Machine-learning estimates, not calculations

{"formula": "tetragonal Ba4Sb2O (101)/rhombohedral RbSmS2 (10-14) junction", "xc": "estimated r²SCAN+rVV10", "work of separation (WoS) [J m-2]": 0.62}
{"formula": "tetragonal Ti2N (210)/cubic ZrRu (110) junction", "xc": "estimated r²SCAN+rVV10", "work of separation (WoS) [J m-2]": 3.71}
{"formula": "cubic MgAg (100)/orthorhombic CaBr2 (110) junction", "xc": "estimated r²SCAN+rVV10", "remark": "this method failed a lab check: work of separation", "work of separation (WoS) [J m-2]": 0.28}
{"formula": "Tl(0001) on Zr-ended SrZrO3(010) (orthorhombic perovskite structure)", "xc": "estimated r²SCAN+rVV10", "remark": "this method failed a lab check: a work of adhesion's change between two substrates", "interfacial cleavage energy [J m-2]": 0.61}
{"formula": "orthorhombic ZrSi (001)/orthorhombic YAlO3 (100) junction", "xc": "estimated r²SCAN+rVV10", "remark": "this method failed a lab check: work of separation", "work of separation (WoS) [J m-2]": 2.07}
{"formula": "body-centered cubic Li (110)/tetragonal Ta5Si3 (101) junction", "xc": "estimated r²SCAN+rVV10", "work of separation (WoS) [J m-2]": 2.17}
{"formula": "P-6m2 ZrTe(10-10) on Pnma Sb2Se3(100)", "xc": "estimated r²SCAN+rVV10", "remark": "this method failed a lab check: work of separation", "work of separation (WoS) [J m-2]": 0.35}
{"formula": "L12 ScRh3 (111)/face-centered cubic Pd (100) junction", "xc": "estimated r²SCAN+rVV10", "work of separation (WoS) [J m-2]": 3.93}
{"formula": "Mo (110)–LaGaO3 (100) interface", "xc": "estimated r²SCAN+rVV10", "remark": "this method failed a lab check: a work of adhesion's change between two substrates", "interfacial cleavage energy [J m-2]": 2.49}
{"formula": "NiAl(110) on TiAl-ended Ti3AlN(001) (antiperovskite structure)", "xc": "estimated r²SCAN+rVV10", "remark": "this method has passed no lab check, and failed one on pairs that react", "interfacial cleavage energy [J m-2]": 3.01}
{"formula": "I41/amd YSi2(103) on Fm-3m NaCl(100)", "xc": "estimated r²SCAN+rVV10", "remark": "this method failed a lab check: work of separation", "work of separation (WoS) [J m-2]": 0.31}
{"formula": "P-3m1 Ni2In3(10-10) on Pm-3m TbHg(110)", "xc": "estimated r²SCAN+rVV10", "work of separation (WoS) [J m-2]": 2.36}
{"formula": "hexagonal Sc5Ge3 (0001)/cubic AlAs (111)A junction", "xc": "estimated r²SCAN+rVV10", "remark": "this method failed a lab check: work of separation", "work of separation (WoS) [J m-2]": 2.33}
{"formula": "Cu (111)–Zr-terminated SrZrO3 (010) interface", "xc": "estimated r²SCAN+rVV10", "remark": "this method failed a lab check: a work of adhesion's change between two substrates", "interfacial cleavage energy [J m-2]": 1.15}
{"formula": "cubic TbHg (111)/CsCl-type TiRe (100) junction", "xc": "estimated r²SCAN+rVV10", "work of separation (WoS) [J m-2]": 3.6}
{"formula": "orthorhombic ZrTe5 (010)/hexagonal ScTe (10-10) junction", "xc": "estimated r²SCAN+rVV10", "work of separation (WoS) [J m-2]": 0.5}
{"formula": "D019 Ti3Al (0001)/hexagonal Na3As (10-10) junction", "xc": "estimated r²SCAN+rVV10", "remark": "this method failed a lab check: work of separation", "work of separation (WoS) [J m-2]": 1.3}
{"formula": "CrB-type TaB (010)/orthorhombic Ca2SnO4 (010) junction", "xc": "estimated r²SCAN+rVV10", "remark": "this method failed a lab check: work of separation", "work of separation (WoS) [J m-2]": 3.71}
{"formula": "P-3m1 TiSe2(0001) on P4/mmm TiAlN2(001) [rock salt (100)]", "xc": "estimated r²SCAN+rVV10", "work of separation (WoS) [J m-2]": 1.64}
{"formula": "tetragonal Mo3B2 (100)/zircon-type HfSiO4 (110) junction", "xc": "estimated r²SCAN+rVV10", "remark": "this method failed a lab check: work of separation", "work of separation (WoS) [J m-2]": 1.42}
{"formula": "orthorhombic GaO2H (100)/monoclinic Ga4GeO8 (001) junction", "xc": "estimated r²SCAN+rVV10", "work of separation (WoS) [J m-2]": 0.95}
{"formula": "cubic GeTe (100)/tetragonal NiF2 (100) junction", "xc": "estimated r²SCAN+rVV10", "work of separation (WoS) [J m-2]": 0.36}
{"formula": "Cu3Au-type HfIr3 (111)/trigonal Sc2C (0001) junction", "xc": "estimated r²SCAN+rVV10", "work of separation (WoS) [J m-2]": 4.28}
{"formula": "Os (0001)–TaN-terminated Ta2N (11−21) interface", "xc": "estimated r²SCAN+rVV10", "remark": "this method has passed no lab check, and failed one on pairs that react", "interfacial cleavage energy [J m-2]": 5.16}